Machine-learning estimates (not calculations)

Formula & Symmetry & Theory & Crystallographic density Dx [g/cm³] \\
\hline
Ca2Pt4Si3Bi & P-4m2, no. 115 & ML-r²SCAN & 10.0 \\
CaSnC & P21/c & ML-r²SCAN & 4.01 \\